Predictions of a model fitted to DFT for known or invented materials (not simulated directly):

Compound  Symmetry  Functional  Result
triclinic Si22H16Cd2N6O8  P-1  ML-r²SCAN+rVV10  effective mass of electrons 1.82 m_e
WC on GaAs(001)  -  ML-r²SCAN  interface energy E_int 2.70 J m-2